According to ML-r2SCAN+rVV10, BaLiMgO12P2SeTl (0001) in P-3 has an ionization energy of 7.60 eV. At the ML-r2SCAN+rVV10 level, Bi2CdS2Te2 (0001) in R-3m shows an ionization energy of 5.68 eV. According to ML-r²SCAN, lanthanum tantalate (010) in C2/c has an ionization energy of 7.17 eV. According to ML-r²SCAN, the (40-1) surface of CdGaSiAs3 in C2/c has an ionization energy of 5.18 eV. At the ML-r²SCAN level, Ca2K3O6Ta (131) in C2/m shows an ionization energy of 3.79 eV. At the ML-r2SCAN+rVV10 level, GeRb2Te3 (33-1) in Cc shows an ionization energy of 4.35 eV. At the ML-r2SCAN+U level, the (100) surface of K2ZnV2O7 in C2/c shows an ionization energy of 5.36 eV. According to ML-r2SCAN+rVV10, the (010) surface of Cd2BeS3 in Cmc21 has an ionization energy of 6.44 eV. According to ML-r2SCAN+rVV10, GeSe4Sr2 (10-2) in P2_1/m has an ionization energy of 4.57 eV. At the ML-r²SCAN level, IrLa8O24Sc7 (121) in P-1 shows an ionization energy of 4.59 eV. At the ML-r2SCAN+rVV10 level, sodium tungstate (010) in Pnma shows an ionization energy of 6.72 eV. At the ML-r²SCAN level, ordered Cs0.25Rb0.75Br (110) in Cmmm shows an ionization energy of 5.86 eV. At the ML-r2SCAN+rVV10 level, N2SZn (110) in I-42d shows an ionization energy of 6.02 eV. According to ML-r2SCAN+U+rVV10, O7Se2Tl2 (110) in C2/c has an ionization energy of 6.94 eV. At the ML-r²SCAN level, GaIS (100) in I4_1/a shows an ionization energy of 6.58 eV. According to ML-r²SCAN, KO9P3Yb (10-10) in P-6c2 has an ionization energy of 3.16 eV. At the ML-r2SCAN+rVV10 level, AgBiSSe (11-2) in C2/m shows an ionization energy of 5.00 eV. According to ML-r2SCAN+D4, GeSSe (111) in C2/c has an ionization energy of 6.09 eV. At the ML-r²SCAN level, Al7C7NaY2 (21-31) in P-6m2 shows an ionization energy of 3.59 eV. At the ML-r2SCAN+rVV10 level, FeI6Zr (0001) in P-31c shows an ionization energy of 5.70 eV. According to ML-r²SCAN, the (110) surface of CsY(CO3)2 in C2/c has an ionization energy of 6.07 eV. At the ML-r²SCAN level, N2NaNb (01-12) in R-3m shows an ionization energy of 4.21 eV. At the ML-r²SCAN level, the (010) surface of Ca2Nd2NiMnO8 in P21 (remark: 4f levels left out) shows an ionization energy of 5.45 eV. According to ML-r²SCAN, CaHfSe6Y2 (31-2) in C2/m has an ionization energy of 5.68 eV.